Learned estimates of DFT results for known or invented materials (not first-principles results).

ML-r²SCAN run on Lu2Cu(SeO4)2(TeO3)2 (space group P-1) finished: mh* = 24 m_0
ML-r2SCAN+rVV10 run on Zn(0001) on NaF(110) (remark: this method failed a lab check) finished: separation work = 0.5 J/m2
ML-RPBE run on Ni2Zr5Th (space group #11), (100) surface plane finished: N adsorption energy (RPBE) = -2.6 eV
ML-r²SCAN run on Hf3SN (space group #221), (210) surface plane finished: work function Φ = 3.4 eV
ML-r²SCAN run on a-SiO2 with a Pd3Zr metal gate (remark: a learned potential made the glass; this method failed a lab check) finished: effective work function = 4.2 eV
ML-r2SCAN+rVV10 with HSE06 band edges run on Sn2HgMgAs4 (space group #82), substitutional molybdenum on the mercury site (remark: further charges may be stable) finished: acceptor ionization energy (0/-) = 0.7 eV
ML-HSE06 + SOC run on CdSe/InSb, strained to InSb (110) (remark: this method failed a lab check) finished: valence-band offset (first layer minus the second layer) = -1.2 eV
ML-r²SCAN run on CaAcRh2N2 (space group P-4m2) finished: shear elastic modulus = 52 GPa